compound & functional & remark & electron barrier from the first layer into the second [eV] \\
\hline
GaAs0.75Sb0.25/In0.875Ga0.125As on AlAs(001) & ML-HSE06 + SOC & this method failed a lab check & -0.59 \\